Nb$_{5}$Si$_{6}$As$_{4}$ (P2$_{1}$/c) / ML-r2SCAN / elastic constant (C33) 303 GPa
C11H10Au2CuIN2S2 (P-1) / ML-r2SCAN+rVV10 / elastic constant (C33) 25 GPa
C$_{10}$H$_{18}$O$_{6}$ (P2$_{1}$/c) / ML-r2SCAN+rVV10 / elastic constant (C33) 29 GPa
Au$_{3}$Ge$_{3}$Pt$_{2}$ (Cmmm) / ML-r2SCAN / elastic constant (C33) 180 GPa
LaWN$_{2}$ (P4/mmm) / ML-r2SCAN / elastic constant (C33) 393 GPa
Li$_{3}$ZrCl$_{6}$ (P$\bar{3}$1m) / ML-r2SCAN+rVV10 / elastic constant (C33) 42 GPa
Hf3GaRu4 (Pmmm) / ML-r2SCAN / elastic constant (C33) 357 GPa
ordered CoGe$_{0.5}$Si$_{0.5}$As$_{2}$ (I$\bar{4}$) / ML-r2SCAN / elastic constant (C33) 180 GPa
AgSbAs$_{2}$ (R3m) / ML-r2SCAN+rVV10 / elastic constant (C33) 88 GPa
Ti$_{2}$Ni$_{2}$Rh (P4$_{2}$/mnm) / ML-r2SCAN / elastic constant (C33) 301 GPa
HfNb$_{16}$CoNi (Ccce) / ML-r2SCAN / elastic constant (C33) 242 GPa
Hf2H10W2O12S4Zn3 (C2/c) / ML-r2SCAN+rVV10 / elastic constant (C33) 68 GPa
Ca$_{2}$RuSi$_{3}$ (Fmmm) / ML-r2SCAN / elastic constant (C33) 156 GPa
PdLaSeS (R3m) / ML-r2SCAN+rVV10 / elastic constant (C33) 92 GPa
Ni3Cu2Sn7 (R-3m) / ML-r2SCAN / elastic constant (C33) 161 GPa
Ca$_{3}$Mg$_{9}$ScIn$_{5}$Bi$_{2}$ (Cmmm) / ML-r2SCAN / elastic constant (C33) 74 GPa
Sr$_{8}$AuBi$_{5}$ (I$\bar{4}$) / ML-r2SCAN+rVV10 / elastic constant (C33) 65 GPa
Li4Cr2Si3O10 (C2/c) / ML-r2SCAN+U / elastic constant (C33) 165 GPa
Sr$_{6}$HfZn$_{15}$Ge$_{4}$Pd (P$\bar{6}$m2) / ML-r2SCAN / elastic constant (C33) 100 GPa
CH$_{3}$RbN$_{2}$O (P2$_{1}$2$_{1}$2$_{1}$) / ML-r2SCAN+rVV10 / elastic constant (C33) 38 GPa
Fe$_{3}$ReNi$_{6}$Pd$_{3}$W (P4/mmm) / ML-r2SCAN / elastic constant (C33) 289 GPa
SrHf$_{5}$ScZn$_{8}$Co (P6/mmm) / ML-r2SCAN / elastic constant (C33) 140 GPa
Ca$_{2}$KF$_{6}$ (Cmce) / ML-r2SCAN / elastic constant (C33) 106 GPa
Mg$_{2}$Cu$_{3}$Si (P6$_{3}$/mmc) / ML-r2SCAN / elastic constant (C33) 233 GPa
TaCoRh (P6$_{3}$/mmc) / ML-r2SCAN / elastic constant (C33) 423 GPa
Cr$_{5}$RuRh$_{6}$ (Immm) / ML-r2SCAN / elastic constant (C33) 334 GPa
YTi$_{3}$S$_{6}$ (P$\bar{1}$) / ML-r2SCAN / elastic constant (C33) 117 GPa
Nb3Ni6Bi2Sb5 (Pmmm) / ML-r2SCAN / elastic constant (C33) 167 GPa
Ba$_{3}$La$_{30}$Zn$_{16}$Sn$_{2}$ (P4/mbm) / ML-r2SCAN / elastic constant (C33) 55 GPa
C$_{18}$H$_{12}$CuN$_{6}$S$_{4}$ (P$\bar{1}$) / ML-r2SCAN+rVV10 / elastic constant (C33) 27 GPa
TiNi$_{5}$N$_{6}$ (C2/m) / ML-r2SCAN / elastic constant (C33) 381 GPa
LaRhPt (P6$_{3}$/mmc) / ML-r2SCAN / elastic constant (C33) 173 GPa